Surrogate-model predictions

Compound & Symmetry & Case & Method & Result \\
\hline
corundum (Al2O3) & - & Sn_Al substitutional defect with F on the O sublattice as its nearest neighbour & ML-predicted HSE06 & complex binding energy with E_F at the conduction band's bottom 2.16 eV \\
MgO & Fm-3m & nearest-neighbor pair of nitrogen on the oxygen site and hafnium at a magnesium site & estimated HSE06 & binding energy for Hf_Mg(+2) + N_O(-1) → Hf_Mg–N_O(+1) 1.79 eV \\
molybdenite (MoS2) & P63/mmc & nickel replacing a molybdenum atom paired with a P_S substitution & ML-HSE06 & binding energy (positive if they attract) (Ni_Mo(-1) + P_S(-1) → Ni_Mo–P_S(-2)) -0.03 eV \\
InGaZnO4 & P2/m & Re-on-Zn substitution immediately neighbouring one Li atom in place of a host Zn atom, an ordered alloy & ML-estimated HSE06 & pair binding energy at total charge +2 1.17 eV \\
diamond & - & nearest-neighbour pair of substitutional N on the C site and an extra N atom between lattice sites & ML-HSE06 & binding energy (positive if they attract) (N_C(+1) + N_i(-1) → N_C–N_i(0)) 4.12 eV \\
monoclinic ZrO2 & - & 1NN complex of a single N atom replacing O with the W-on-Zr substitution & estimated HSE06 & complex binding energy for total charge -1 0.2 eV \\
α-GaN & - & complex of C at a site normally held by Ga and Ni at an interstitial site at nearest-neighbour separation & ML-HSE06 & binding energy of the complex formed via C_Ga(+1) + Ni_i(0) → C_Ga–Ni_i(+1) 1.4 eV \\
4H-SiC & - & Cu interstitial beside a Sr_Si substitution & ML-estimated HSE06 & binding energy of the complex formed via Sr_Si(-2) + Cu_i(+1) → Sr_Si–Cu_i(-1) 1.63 eV \\
bixbyite In2O3 & - & Ca occupying one In site as a nearest neighbour of the S_O substitutional defect & ML-HSE06 & binding energy of the +5 complex 3.08 eV \\
rutile SnO2 & P42/mnm & Y on Sn's site next to interstitial Be & ML-estimated HSE06 & pair binding energy for a Fermi level at mid-gap 1.3 eV \\
zinc-blende GaP & F-43m & La on Ga's site next to interstitial vanadium (V, which isn't a vacancy) & surrogate HSE06 & complex binding energy (neutral pair from neutral constituents, isolated defects minus complex) 0.27 eV \\
c-Si & - & P-on-Si substitution adjacent to the C interstitial & ML-predicted HSE06 & binding energy (positive if they attract) (P_Si(+1) + C_i(-1) + e⁻ → P_Si–C_i(-1)) 1.11 eV \\
monoclinic HfO2 & - & Sc_Hf substitution beside substitutional K on the Hf sublattice & ML-predicted HSE06 & binding energy (positive if they attract) (K_Hf(-1) + Sc_Hf(-1) → K_Hf–Sc_Hf(-2)) 0.49 eV \\
wurtzite AlN & - & Be_Al substitutional defect adjacent to As occupying one N site & ML-predicted HSE06 & neutral complex dissociation energy 1.89 eV \\
Hf0.5Zr0.5O2 in hafnia's polar orthorhombic form, with Hf and Zr in alternate (001) planes & - & La_Hf substitution next to tellurium at an oxygen site & surrogate HSE06 & energy lowering upon pairing, La_Hf(-1) + Te_O(-2) → La_Hf–Te_O(-3) 0.36 eV \\
quartz-type GeO2 & - & Nb occupying one Ge site and the Mn_i defect on neighbouring sites & ML-estimated HSE06 & reaction energy gain for Nb_Ge(+1) + Mn_i(+1) → Nb_Ge–Mn_i(+2) -0.43 eV \\